Ni2Cu(AsO4)2 (C2/m, monoclinic), (001) facet, from the bulk band edges by ML-r²SCAN => E_vac − E_VBM 6.8 eV
Li4(OH)3I (P21/m, monoclinic), (10-1) facet, from the bulk band edges by ML-r²SCAN => E_vac − E_VBM 6.2 eV
RaY2PdO5 (radium yttrium palladium oxide) (P4/mbm, tetragonal), (001) facet, from the bulk band edges by ML-HSE => E_vac − E_VBM 4.9 eV
Al4GeO8 (P-4m2, tetragonal), (110) facet, from the bulk band edges by ML-r²SCAN => E_vac − E_VBM 7.7 eV
Y4N2S3 (C2/c, monoclinic), (11-1) facet, from the bulk band edges by ML-HSE => E_vac − E_VBM 5.4 eV
Sr2Bi2O2Te3 (C2/m, monoclinic), (010) facet, from the bulk band edges by ML-HSE => E_vac − E_VBM 4.8 eV
RbSn2CN3H6Br6 (R3, rhombohedral), (2-1-13) facet, from the bulk band edges by ML-HSE => E_vac − E_VBM 6.0 eV
BaMg2P2 (barium magnesium phosphide) (P-3m1, trigonal), (01-13) facet, from the bulk band edges by ML-HSE => E_vac − E_VBM 4.1 eV
HgBeS2 (mercury beryllium sulfide) (I-42d, tetragonal), (102) facet, from the bulk band edges by ML-r²SCAN => E_vac − E_VBM 6.3 eV
Gd2Ge2O7 (gadolinium digermanate) (Pnma, orthorhombic), (013) facet, from the bulk band edges by ML-HSE => E_vac − E_VBM 8.0 eV
Ga3O3(VO4) (R3m, rhombohedral), (11-20) facet, from the bulk band edges by ML-r²SCAN => E_vac − E_VBM 8.5 eV
CsRb2SnF7 (cesium rubidium tin fluoride) (P4/mbm, tetragonal), (110) facet, from the bulk band edges by ML-HSE => E_vac − E_VBM 7.6 eV
ordered Hf0.5Zr0.5O2 (Cmmm, orthorhombic), (010) facet, from the bulk band edges by ML-r²SCAN => E_vac − E_VBM 7.7 eV
Ta2Pt3Br6O3F10 (P-1, triclinic), (100) facet, from the bulk band edges by ML-HSE => E_vac − E_VBM 8.2 eV
KTaO3 (Amm2), (001) surface, from the bulk band edges by ML-r²SCAN => E_vac − E_VBM 5.1 eV
LiAu2CSe4 (I222), (001) surface, from the bulk band edges by ML-r2SCAN+rVV10 => E_vac − E_VBM 5.4 eV
CuSiO3 (P21/c), (110) surface, from the bulk band edges by ML-r²SCAN => E_vac − E_VBM 7.0 eV
Sc5Al4Ga6N15 (scandium aluminum gallium nitride) (P2, monoclinic), (100) facet, from the bulk band edges by ML-HSE => E_vac − E_VBM 5.3 eV
ZnIn2SnP4 (zinc indium tin phosphide) (I-42m, tetragonal), (001) facet, from the bulk band edges by ML-HSE => E_vac − E_VBM 5.1 eV
Na4BiInO6 (sodium bismuth indium oxide) (C2, monoclinic), (001) facet, from the bulk band edges by ML-HSE => E_vac − E_VBM 4.7 eV
NVO4 (C2/m), (001) surface, from the bulk band edges by ML-HSE => E_vac − E_VBM 8.6 eV
SrBaZnSb2 (strontium barium zinc antimonide) (Cmc21, orthorhombic), (010) facet, from the bulk band edges by ML-r2SCAN+rVV10 => E_vac − E_VBM 2.6 eV
Zn7Be7Se10S4 (Fdd2), (010) surface, from the bulk band edges by ML-HSE => E_vac − E_VBM 6.4 eV
Li5AlTe4 (Pmmn), (100) surface, from the bulk band edges by ML-r2SCAN+rVV10 => E_vac − E_VBM 5.2 eV
SmBSe3 (Pna21), (010) surface, from the bulk band edges by ML-HSE (remark: 4f levels left out) => E_vac − E_VBM 6.4 eV
AlTa3O9 (aluminum tantalum oxide) (C2/c, monoclinic), (110) facet, from the bulk band edges by ML-r²SCAN => E_vac − E_VBM 8.6 eV
Ra2Zn2B6O13 (P-1, triclinic), (001) facet, from the bulk band edges by ML-r²SCAN => E_vac − E_VBM 6.1 eV
NaLuCr2O8 (I-4m2), (100) surface, from the bulk band edges by ML-HSE => E_vac − E_VBM 8.8 eV
Ca2AlO3Cl (P4/nmm, tetragonal), (100) facet, from the bulk band edges by ML-HSE => E_vac − E_VBM 5.9 eV
Th2SnO5 (thorium tin oxide) (P-3m1, trigonal), (01-11) facet, from the bulk band edges by ML-r²SCAN => E_vac − E_VBM 4.8 eV
GeTaN3 (P61, hexagonal), (11-20) facet, from the bulk band edges by ML-HSE => E_vac − E_VBM 6.8 eV
Sr2PdFeO3S (P63, hexagonal), (10-10) facet, from the bulk band edges by ML-r²SCAN => E_vac − E_VBM 4.0 eV